Machine-learning estimates, not calculations

{"compound": "cubic TiC (100) deposited on tetragonal SrNb4O6 (001)", "method": "surrogate r2SCAN+rVV10", "work of separation W_sep [J/m^2]": 2.24}
{"compound": "Im-3m Li(100) on P-6m2 MoP(10-10)", "method": "surrogate r2SCAN+rVV10", "work of separation W_sep [J/m^2]": 2.4}
{"compound": "hexagonal WC (10-11) deposited on hexagonal SrAgP (0001)", "method": "surrogate r2SCAN+rVV10", "remark": "this method failed a lab check: work of separation", "work of separation W_sep [J/m^2]": 2.21}
{"compound": "hexagonal Sm (0001) deposited on orthorhombic ZnO2H2 (010)", "method": "surrogate r2SCAN+rVV10", "remark": "this method failed a lab check: work of separation", "work of separation W_sep [J/m^2]": 2.11}
{"compound": "cubic Pd (111) deposited on cubic PdGa (110)", "method": "surrogate r2SCAN+rVV10", "work of separation W_sep [J/m^2]": 3.85}
{"compound": "cubic Li2Se (110) deposited on tetragonal K2PtCl4 (201)", "method": "surrogate r2SCAN+rVV10", "work of separation W_sep [J/m^2]": 0.23}
{"compound": "cubic BP (110) deposited on orthorhombic Ca3SiO (001)", "method": "surrogate r2SCAN+rVV10", "work of separation W_sep [J/m^2]": 1.21}
{"compound": "Cmc21 WP2(010) on Pm-3m AuZn(100)", "method": "surrogate r2SCAN+rVV10", "work of separation W_sep [J/m^2]": 1.98}